Estimates, from a fitted model

# ML-estimated transverse sound velocity [km/s]
Mg$_{2}$Si$_{0.79}$Sn$_{0.188}$Ge$_{0.012}$Sb$_{0.01}$ = 4.3
Sb2Te2TiZn = 2.2
intermetallic Au$_{0.02}$Al$_{0.98}$ = 3.2
F$_{2}$ = 1.4
Sr$_{3}$Cr$_{2}$(GeO$_{4}$)$_{3}$ (Ia$\bar{3}$d) = 3.7
MnV2Si = 4.0
europium cadmium antimonide Eu$_{2}$CdSb$_{2}$ = 1.9
CeTe0.6O1.4 = 2.5